Estimates for ideal, clean interfaces

{"compound": "Pm-3n Nb3Te(111) on P63/mmc Tm(10-11)", "method": "estimated r2SCAN+rVV10", "interface separation energy [J m-2]": 3.02}
{"compound": "RbHoO2(0001) with a Mo3Si(111) overlayer", "method": "estimated r2SCAN+rVV10", "remark": "this method failed a lab check: work of separation", "interface separation energy [J m-2]": 0.5}
{"compound": "ZnO(11-20) with a Na3AgO2(001) overlayer", "method": "estimated r2SCAN+rVV10", "interface separation energy [J m-2]": 1.33}
{"compound": "HoS(100) with a Cu(110) overlayer", "method": "estimated r2SCAN+rVV10", "interface separation energy [J m-2]": 1.76}
{"compound": "P63/mmc PtSn(10-10) on Pnma ZrGe(010)", "method": "estimated r2SCAN+rVV10", "interface separation energy [J m-2]": 1.78}
{"compound": "LiAlGe(110) with a GaSb(100) overlayer", "method": "estimated r2SCAN+rVV10", "interface separation energy [J m-2]": 0.81}
{"compound": "Pm-3m YAg(100) on P42/nmc HfO2(100)", "method": "estimated r2SCAN+rVV10", "remark": "this method failed a lab check: work of separation", "interface separation energy [J m-2]": 2.43}
{"compound": "MgF2(100) with a PtSb(10-11) overlayer", "method": "estimated r2SCAN+rVV10", "remark": "this method failed a lab check: work of separation", "interface separation energy [J m-2]": 0.36}
{"compound": "Immm V3B4(110) on Fm-3m RbH(100)", "method": "estimated r2SCAN+rVV10", "remark": "this method failed a lab check: work of separation", "interface separation energy [J m-2]": 0.98}
{"compound": "Fm-3m VH2(111) on Fm-3m RbI(100)", "method": "estimated r2SCAN+rVV10", "remark": "this method failed a lab check: work of separation", "interface separation energy [J m-2]": 0.24}
{"compound": "PdGa(100) with an Y2C3(110) overlayer", "method": "estimated r2SCAN+rVV10", "interface separation energy [J m-2]": 2.3}
{"compound": "Fm-3m TbTe(100) on Fm-3m La(111)", "method": "estimated r2SCAN+rVV10", "interface separation energy [J m-2]": 1.33}
{"compound": "ZrSi(010) with a Sn(101) overlayer", "method": "estimated r2SCAN+rVV10", "interface separation energy [J m-2]": 1.57}
{"compound": "CsN3(112) with a WSi2(101) overlayer", "method": "estimated r2SCAN+rVV10", "remark": "this method failed a lab check: work of separation", "interface separation energy [J m-2]": 0.77}
{"compound": "SrHg(100) with an IrGe(011) overlayer", "method": "estimated r2SCAN+rVV10", "interface separation energy [J m-2]": 2.3}
{"compound": "BaZnF4(010) with an Ag2F(10-10) overlayer", "method": "estimated r2SCAN+rVV10", "remark": "this method failed a lab check: work of separation", "interface separation energy [J m-2]": 0.57}
{"compound": "RbErO2(10-14) with a Si(111) overlayer", "method": "estimated r2SCAN+rVV10", "interface separation energy [J m-2]": 1.32}
{"compound": "YPtSb(110) with an Ir(111) overlayer", "method": "estimated r2SCAN+rVV10", "remark": "this method failed a lab check: work of separation", "interface separation energy [J m-2]": 3.2}
{"compound": "I41/amd Sn(101) on Fd-3m LiGa(110)", "method": "estimated r2SCAN+rVV10", "interface separation energy [J m-2]": 1.26}
{"compound": "Ni(100) with a Zr3Te(110) overlayer", "method": "estimated r2SCAN+rVV10", "interface separation energy [J m-2]": 4.38}
{"compound": "Pd5B2(100) with a Hf(10-10) overlayer", "method": "estimated r2SCAN+rVV10", "interface separation energy [J m-2]": 4.73}
{"compound": "R-3m TlBiS2(0001) on P43212 Y2Ge2O7(100)", "method": "estimated r2SCAN+rVV10", "interface separation energy [J m-2]": 0.5}
{"compound": "ErMg(100) with a HgIn(10-14) overlayer", "method": "estimated r2SCAN+rVV10", "interface separation energy [J m-2]": 2.58}
{"compound": "Bi2Ir2O7(111) with a Tc(0001) overlayer", "method": "estimated r2SCAN+rVV10", "interface separation energy [J m-2]": 3.48}